Estimates, from a fitted model

# ML-estimated resistivity [μΩ·cm]
Ge₁₂Au | 57
MgPt | 4.36
Zr₂Ge | 36.5
ZrCo₂P₂ | 54
CrNiGe | 304
NdPt₃Ge | 91
Al2P | 20.0
HoW₂B₂C | 51
NdNi₂B₂ (I4/mmm) | 52
Ce₆Mg₂₃ | 50.0
hafnium monosulfide | 51